amorphous Al51Si49 oxynitride with 65% N was studied in ML-r2SCAN+rVV10 (remark: a learned potential made the glass), where its mean bond length equals 1.79 Å.

amorphous B69N27H4 at 3.420 g/cm³ was studied in ML-r2SCAN+rVV10 (remark: a learned potential made the glass), where its mean bond length equals 1.64 Å.

a-CaO-HfO2 (40 mol% HfO2, balance CaO) was studied in ML-r2SCAN+rVV10 (remark: a learned potential made the glass), where its mean bond length equals 2.27 Å.

a-S6Se8Si38Te48 was studied in ML-r2SCAN+rVV10 (remark: a learned potential made the glass), where its mean bond length equals 2.46 Å.

Within ML-r2SCAN+rVV10, a-Ge54Sb3Se35Sn8 (remark: a learned potential made the glass) is found to have a mean bond length of 2.54 Å.

amorphous Ti93Mg7 oxynitride with 5% N was studied in ML-r2SCAN+rVV10 (remark: a learned potential made the glass), where its mean bond length equals 1.96 Å.

Within ML-r2SCAN+rVV10, a-Hf0.95Sr0.05O1.95 (remark: a learned potential made the glass) is found to have a mean bond length of 2.14 Å.

Within ML-r2SCAN+rVV10, a-MgO-In2O3-Ga2O3-SnO2 (18.1 mol% In2O3, 16.1 mol% Ga2O3 and 9.4 mol% SnO2, balance MgO) (remark: a learned potential made the glass) is found to have a mean bond length of 2.04 Å.